{"compound": "La2WInO6", "space_group": "#14", "system": "In and W on each other's sites, charge: 0", "method": "ML-DFT (r2SCAN)", "formation energy of a close antisite pair [eV]": 0.39}
{"compound": "Ca2PtO3", "space_group": "#71", "method": "ML-hybrid DFT (HSE06)", "predicted energy band gap [eV]": 1.90}
{"compound": "AlGaSb (Al content 6.25%)–MgSeTe (Te content 56.25%) heterointerface, strained to GaSb (110)", "method": "ML-HSE06 + SOC", "remark": "this method failed a lab check", "CBO (second layer − the first layer) [eV]": 0.49}
{"compound": "amorphous Si59Y28Ta13 oxynitride with 33% N", "method": "ML-hybrid DFT (HSE06)", "remark": "a learned potential made the glass", "predicted band gap (tail states included) [eV]": 3.92}
{"compound": "HfWTc2", "space_group": "Fm-3m", "system": "(100) surface", "method": "ML-DFT (r2SCAN)", "r2SCAN-calculated hydrogen adsorption energy ΔE_H [eV]": -0.98}
{"compound": "ordered Ba0.5Sr0.5SeO4", "space_group": "#14", "method": "ML-r2SCAN, quasi-harmonic to first order", "average linear CTE at 300 K (r2SCAN) [ppm/°C]": 16.0}
{"compound": "Tm2NiAgSbS6(111) surface", "space_group": "#202", "system": "from the bulk band edges", "method": "ML-DFT (r2SCAN)", "remark": "4f levels left out", "IP [eV]": 5.10}
{"compound": "KFe3O5(201) surface", "space_group": "#62", "method": "ML-DFT (r2SCAN)", "E_surf [J/m^2]": 0.84}
{"compound": "Zr2RhNiIr2Al2", "space_group": "#6", "method": "ML-DFT (r2SCAN)", "predicted energy band gap [eV]": 0.00}
{"compound": "GeSi2O2", "space_group": "#132", "method": "ML-r2SCAN+rVV10", "electron effective mass [m_e]": 0.42}
{"compound": "ScPd5Zn", "space_group": "#123", "method": "ML-DFT (r2SCAN)", "electrical resistivity at 300 K [μΩ cm]": 11.1}
{"compound": "Sc4RhGa2Al(01-15) surface", "space_group": "#166", "method": "ML-DFT (r2SCAN)", "WF [eV]": 3.61}
{"compound": "Al(110)/1L BiOCl contact", "method": "ML-r2SCAN+rVV10 with HSE06 band edges", "remark": "this method failed a lab check", "E_c − E_F at the interface [eV]": -0.41}
{"compound": "Sc3Ni2Al4", "space_group": "Cmcm", "method": "ML-DFT (r2SCAN)", "modulus of rigidity [GPa]": 65}
{"compound": "Ag(111) on top of monazite-structured LaPO4(010)", "method": "ML-r2SCAN+rVV10", "remark": "this method failed a lab check", "work of separation [J/m^2]": 0.49}
{"compound": "VS2/1L PtTe2 contact", "method": "ML-r2SCAN+rVV10", "unrelaxed W_sep [J/m^2]": 0.34}
{"compound": "Zr3Ni2AuAl3", "space_group": "#189", "method": "ML-DFT (r2SCAN)", "plasma frequency ω_p [eV]": 2.63}
{"compound": "La0.94Ba0.06O1.47 glass", "method": "ML-DFT (r2SCAN)", "remark": "a learned potential made the glass", "static relative permittivity": 25.5}
{"compound": "a-SiO2/a-HfO2 heterostructure with a ternary oxide interlayer of 75 cation% Dy and 25 cation% Sr", "method": "ML-DFT (r2SCAN)", "remark": "a learned potential made the glass; this method failed a lab check; the HfO2 is largely crystalline", "ΔVt [V]": -0.622}
{"compound": "4H-SiC channel with an a-Hf0.9Sr0.1O1.16N0.5 dielectric", "method": "ML-r2SCAN with hybrid band edges", "remark": "a learned potential made the glass; this method failed a lab check", "conduction band offset (insulator relative to the semiconductor) [eV]": 0.21}
{"compound": "Li6MgGa2", "space_group": "R-3m", "system": "(11-23) surface", "method": "ML-DFT (r2SCAN)", "WF [eV]": 3.23}
{"compound": "Ru3NiS8", "space_group": "#43", "method": "ML-hybrid DFT (HSE06)", "predicted energy band gap [eV]": 0.58}
{"compound": "hexagonal BN(0001)/rhombohedral Ba2PCl(0001) heterostructure", "method": "ML-r2SCAN+rVV10 with HSE06 band edges", "VBO (film − the substrate) [eV]": -2.59}
{"compound": "amorphous Hf50La39Al11 oxynitride with 54% N", "method": "ML-r2SCAN+rVV10", "remark": "a learned potential made the glass", "mass density (ρ) [g/cm³]": 7.70}
{"compound": "VSe2/1L BiOBr contact", "method": "ML-r2SCAN+rVV10 with HSE06 band edges", "remark": "this method failed a lab check", "E_c − E_F at the interface [eV]": 0.34}
{"compound": "ReSi on ZnSe(001)", "method": "ML-r2SCAN with HSE06 band edges", "remark": "this method failed a lab check", "E_c − E_F at the interface [eV]": 1.33}
{"compound": "Sr2In2Ga", "space_group": "C2/m", "system": "(601) surface", "method": "ML-DFT (r2SCAN)", "WF [eV]": 3.14}
{"compound": "YScS2(20-25) surface", "space_group": "#166", "method": "ML-DFT (PBEsol)", "WF [eV]": 2.69}
{"compound": "Y2Hf2O5S2", "space_group": "#139", "method": "ML-DFT (r2SCAN)", "predicted energy band gap [eV]": 2.91}
{"compound": "Ni4Pt7(01-1) surface", "space_group": "#2", "method": "ML-DFT (r2SCAN)", "WF [eV]": 5.26}
{"compound": "barium tetrafluoroborate", "space_group": "#177", "method": "ML-DFT (r2SCAN)", "electron effective mass [m_e]": 0.66}
{"compound": "HfTi5V9Sn3C8", "space_group": "P4mm", "method": "ML-DFT (r2SCAN)", "bulk modulus [GPa]": 179}